Sr2HfRu3 (Cmmm) was studied in ML-DFT-r2SCAN, where its free-carrier plasma frequency equals 4.8 eV.